Machine-learning estimates, not calculations

Compound & Functional & Remark & Result \\
\hline
ZrO$_{2}$ (−111) (baddeleyite structure) covered by Ti (0001) & surrogate r2SCAN+rVV10 & this method failed a lab check: a work of adhesion's change between two substrates & separation work 2.6 J m-2 \\
P63/mcm Sc5Si3(0001) on I4/mmm TaNi2(110) & surrogate r2SCAN+rVV10 & - & ideal work of separation (W$_{sep}$) 3.8 J m-2 \\